{"formula": "trigonal Si3BN5", "sg": "P3, trigonal", "xc": "ML-DFT-HSE06", "predicted band gap [eV]": 5.2}
{"formula": "Ge/ZnS0.6875Se0.0625Te0.25 (substrate: ZnSe(001))", "xc": "ML-HSE06 + spin-orbit coupling", "remark": "this method failed a lab check", "hole barrier from the first layer into the second [eV]": 1.3}
{"formula": "monoclinic CsB3Se5", "sg": "P21, monoclinic", "xc": "ML-r2SCAN and r2SCAN+rVV10", "static dielectric constant": 7}
{"formula": "AgScO2", "sg": "I-42d", "case": "O vacancy", "xc": "ML-DFT-HSE06", "remark": "further charges may be stable", "transition level above valence band (0/-1) [eV]": 2.6}